1. rhombohedral zinc metatitanate (10-14)/stannite-type silver zinc tin sulfide (001) interface: ML-r2SCAN+rVV10 interfacial dipole energy 0.10 eV
2. benitoite-type BaTiSi3O9(0001)/tetragonal bismuth oxytelluride (103) interface: ML-r2SCAN+rVV10 interfacial dipole energy 0.45 eV